| Compound | Space group | Method | Bulk modulus B [GPa] |
|---|---|---|---|
| rhombohedral NdB3C3 | R-3c | ML-r2SCAN | 171 |
| orthorhombic MgV4Ge2F24 | I212121 | ML-r²SCAN+U | 31.0 |